Estimates for ideal, clean interfaces

Formula; Functional; Remark; Result
orthorhombic YGe₃(010)/tetragonal Sr₂TiO₄(110); surrogate r2SCAN+rVV10; this method failed a lab check: work of separation; interface separation energy 1.4 J m-2
tetragonal ZrH₂(101)/orthorhombic CrB(021); surrogate r2SCAN+rVV10; -; interface separation energy 4.1 J m-2
Pmmn Cu3Sn(001) on Fm-3m SrS(100); surrogate r2SCAN+rVV10; this method failed a lab check: work of separation; interface separation energy 0.7 J m-2
Fm-3m DyH2(111) on P4/nmm BaHCl(001); surrogate r2SCAN+rVV10; this method failed a lab check: work of separation; interface separation energy 0.4 J m-2
tetragonal ZrAl₃(101)/cubic BaMoO₃(100); surrogate r2SCAN+rVV10; -; interface separation energy 2.3 J m-2
cubic AcH₂(110)/tetragonal W₅Si₃(110); surrogate r2SCAN+rVV10; -; interface separation energy 1.7 J m-2
cubic CoGa(110)/L21 Co₂FeSi(111); surrogate r2SCAN+rVV10; -; interface separation energy 3.8 J m-2
tetragonal SrGa₄(112)/L21 Co₂MnSn(100); surrogate r2SCAN+rVV10; -; interface separation energy 3.2 J m-2
cubic TiN(100)/cubic HfRu(111); surrogate r2SCAN+rVV10; -; interface separation energy 2.6 J m-2
fluorite-type DyH₂(111)/pyrochlore Bi₂Ru₂O₇(111); surrogate r2SCAN+rVV10; -; interface separation energy 3.4 J m-2
Ba(110)/TaSi₂(0001); surrogate r2SCAN+rVV10; this method has passed no lab check, and failed one on pairs that react; work of interfacial separation per unit area 2 J m-2
P63mc AlN(10-10) on Pmn21 Cu2MgSiSe4(010); surrogate r2SCAN+rVV10; -; interface separation energy 1 J m-2
R3m Ga3PO7(11-20) on F-43m InSb(110); surrogate r2SCAN+rVV10; -; interface separation energy 1.5 J m-2
trigonal BeF₂(10-11)/wurtz-stannite AgCd₂GaS₄(100); surrogate r2SCAN+rVV10; -; interface separation energy 0.6 J m-2
orthorhombic ZrSi(010)/fcc Pt(111); surrogate r2SCAN+rVV10; -; interface separation energy 4.6 J m-2
cubic MgAu(111)/cubic HoTl(111); surrogate r2SCAN+rVV10; -; interface separation energy 2.2 J m-2
hexagonal Ho(0001)/orthorhombic Ta₅B₆(010); surrogate r2SCAN+rVV10; -; interface separation energy 4.2 J m-2
CuAu(101)/CaF₂(110); surrogate r2SCAN+rVV10; this method failed a lab check: a work of adhesion's change between two substrates; work of interfacial separation per unit area 0.5 J m-2
tetragonal WSi₂(110)/InSe(0001) [P6₃/mmc]; surrogate r2SCAN+rVV10; this method failed a lab check: work of separation; interface separation energy 0.7 J m-2
tetragonal NbP(001)/cubic antiperovskite K₃AuO(110); surrogate r2SCAN+rVV10; this method failed a lab check: work of separation; interface separation energy 1.6 J m-2
tetragonal MgH₂(110)/chalcopyrite CuAlTe₂(001); surrogate r2SCAN+rVV10; -; interface separation energy 0.6 J m-2
trigonal Ti₃O(10-10)/trigonal Ta₂C(0001); surrogate r2SCAN+rVV10; -; interface separation energy 4.2 J m-2
hexagonal NbAu₂(10-11)/cubic Laves phase NdPt₂(110); surrogate r2SCAN+rVV10; -; interface separation energy 3.2 J m-2
Pm-3m ScAl3(111) on P-6m2 MoC(10-10); surrogate r2SCAN+rVV10; -; interface separation energy 3.7 J m-2
tetragonal AlInAs₂(100) [zincblende (110)]/half-Heusler LiZnN(110); surrogate r2SCAN+rVV10; -; interface separation energy 1.1 J m-2
cubic ZrMo₂(110)/orthorhombic In₄Te₃(010); surrogate r2SCAN+rVV10; this method failed a lab check: work of separation; interface separation energy 1.9 J m-2
hexagonal NbSi₂(0001)/cubic NdSe(100); surrogate r2SCAN+rVV10; -; interface separation energy 1.9 J m-2
cubic antiperovskite Ca₃PN(100)/trigonal CdAs₂O₆(10-10); surrogate r2SCAN+rVV10; -; interface separation energy 2.4 J m-2
hexagonal Y₅Ge₃(10-10)/monoclinic CuAl(11-2); surrogate r2SCAN+rVV10; -; interface separation energy 2.8 J m-2
NaCl-type NdTe(100)/body-centered tetragonal In(101); surrogate r2SCAN+rVV10; -; interface separation energy 1 J m-2
L12 VIr₃(100)/tetragonal LaCuOS(102); surrogate r2SCAN+rVV10; this method failed a lab check: work of separation; interface separation energy 2.7 J m-2
hexagonal Co(0001)/orthorhombic CaCl₂(110); surrogate r2SCAN+rVV10; this method failed a lab check: work of separation; interface separation energy 0.5 J m-2